A fitted model's guesses:

GaScSiO5 (space group Pnma)
functional: ML-r2SCAN
hole effective mass: 3.21 m₀

ZrRb2Cl8 (space group P21/c)
functional: ML-r²SCAN+rVV10
hole effective mass: 7.2 m₀

In2Ge3F8 (space group C2/c)
functional: ML-r²SCAN+rVV10
hole effective mass: 2.68 m₀

VTa2PO6F8 (space group P2/c)
functional: ML-r2SCAN
hole effective mass: 13.7 m₀

GaHg2AgS4 (space group I-4)
functional: ML-r2SCAN
hole effective mass: 0.93 m₀

Na2SiAs2 (space group Ibam)
functional: ML-r²SCAN+rVV10
hole effective mass: 0.78 m₀

ZnBeP4 (space group C2221)
functional: ML-r²SCAN+rVV10
hole effective mass: 0.50 m₀

SnMoP2H12C12O12 (space group P-1)
functional: ML-r²SCAN+rVV10
hole effective mass: 10.4 m₀